ML-r2SCAN+rVV10 predicts that a (101)-oriented surface of SbPO4 (antimony phosphate) (I41/amd) has an ionization potential of 6.53 eV.